Machine-learning estimates (not simulated directly)

B1 Ba1 O4 Y1 (Cmme) by ML-HSE06 → ε∞ 3.21
I1 O6 Pd1 Sr1 (C2), neutral V(O), O-rich by ML-r2SCAN → formation energy E_f 1.47 eV
Sr7Ca21ZnCdS30 (P4/mmm), at 300 K by ML-r2SCAN+rVV10 → lattice contribution to thermal conductivity in the isotopically pure limit 5.3 W m-1 K-1
Th6SbSi2 (Immm), (031) surface by ML-r2SCAN → work function 3.30 eV
Be4 Se3 Te1 (I-4) by ML-HSE06 → ε∞ 5.96
Ba4 Cs1 Ge5 (Cmcm), (010) face by ML-r2SCAN+rVV10 → γ_surf 0.23 J/m²
K0.5Ag0.5NbO3/KNb0.75Sb0.25O3 heterojunction, (001) orientation, at the in-plane lattice constant of KTa0.75Nb0.25O3 by an ML model of a dielectric-dependent hybrid+SOC (remark: this method failed a lab check) → VBO (K0.5Ag0.5NbO3 − KNb0.75Sb0.25O3) 0.49 eV
Bi8 Gd3 Sr1 (Pmmm) by ML-r2SCAN+rVV10 → Drude plasma frequency 4.26 eV